Within ML-r²SCAN, SnY2Ru [P4/mmm, No. 123] is found to have an imaginary part of the interband dielectric function at 0.75 eV of 30.8.
Within ML-r²SCAN, Y2Rh2Al3 [C2/m] is found to have an imaginary part of the interband dielectric function at 0.75 eV of 45.7.
Ni6IrPd [P4/mmm, No. 123] was studied in ML-r²SCAN, where its imaginary part of the interband dielectric function at 0.75 eV equals 59.
Within ML-r²SCAN, Y3Cu2Sc [P4/nmm, No. 129] is found to have an imaginary part of the interband dielectric function at 0.75 eV of 47.7.
Sr2Cu4SnSb3 [P-4m2, No. 115] was studied in ML-r2SCAN+rVV10, where its imaginary part of the interband dielectric function at 0.75 eV equals 30.0.
Within ML-r²SCAN, Ba3Zn4Al4 [I-43m, No. 217] is found to have an imaginary part of the interband dielectric function at 0.75 eV of 37.4.
Within ML-r²SCAN, SrMnAuAl [Amm2] is found to have an imaginary part of the interband dielectric function at 0.75 eV of 39.6.
PdCu4Al5 [P4/mmm] was studied in ML-r²SCAN, where its imaginary part of the interband dielectric function at 0.75 eV equals 42.5.
HfAlPd11Pt [P4/mmm, No. 123] was studied in ML-r²SCAN, where its imaginary part of the interband dielectric function at 0.75 eV equals 64.
Within ML-r2SCAN+rVV10, Ca3PSe4 [I4/mmm] is found to have an imaginary part of the interband dielectric function at 0.75 eV of 1.04.
Within ML-r²SCAN, ordered Sr0.75Ba0.25Al2 [P3m1, No. 156] is found to have an imaginary part of the interband dielectric function at 0.75 eV of 56.
Within ML-r²SCAN, La3Ru2Ge2N3 [I4/mmm, No. 139] is found to have an imaginary part of the interband dielectric function at 0.75 eV of 8.1.